Machine-learning estimates, not calculations

I41md NbP(101) with a P-3m1 HfTe2(0001) overlayer was studied in ML-estimated r2SCAN+rVV10, where its interface separation energy equals 0.56 J m⁻².
I41/amd Sn(100) with a Pm-3m ScAl3(110) overlayer was studied in ML-estimated r2SCAN+rVV10, where its interface separation energy equals 1.85 J m⁻².
Within ML-estimated r2SCAN+rVV10, Im-3m K(110) on Pnma NaMgF3(001) (remark: this method failed a lab check: work of separation) is found to have an interface separation energy of 0.34 J m⁻².
Within ML-estimated r2SCAN+rVV10, P63/mmc Hf(0001) on F-43m AlP(110) (remark: this method failed a lab check: work of separation) is found to have an interface separation energy of 2.59 J m⁻².
Within ML-estimated r2SCAN+rVV10, Fm-3m CdF2(111) with a P-6m2 TaN(10-11) overlayer (remark: this method failed a lab check: work of separation) is found to have an interface separation energy of 2.58 J m⁻².
Within ML-estimated r2SCAN+rVV10, P-421m BaTe3(100) with a Fm-3m Ag(100) overlayer (remark: this method failed a lab check: work of separation) is found to have an interface separation energy of 1.12 J m⁻².
Within ML-estimated r2SCAN+rVV10, Fm-3m Au(111) on P4bm Ba2TiSi2O8(110) (remark: this method failed a lab check: work of separation) is found to have an interface separation energy of 1.07 J m⁻².
Within ML-estimated r2SCAN+rVV10, Fddd RuAl2(001) with a R3m KNO3(11-20) overlayer is found to have an interface separation energy of 0.75 J m⁻².